Machine-learning estimates, not calculations

ML-predicted r²SCAN+rVV10 gives α-Ti2Se(010)/fcc Cu(111) a work of separation (WoS) of 2.64 J/m^2.
ML-predicted r²SCAN+rVV10 gives rhombohedral InSe(0001)/hexagonal SrIn2P2(0001) a work of separation (WoS) of 0.71 J/m^2.
ML-predicted r²SCAN+rVV10 predicts that Fd-3m Bi2Ir2O7(110) on Pnma LaInO3(100) (remark: this method failed a lab check: work of separation) has a work of separation (WoS) of 1.86 J/m^2.
ML-predicted r²SCAN+rVV10 gives cubic GeTe(110)/cubic ZnTe(110) a work of separation (WoS) of 0.64 J/m^2.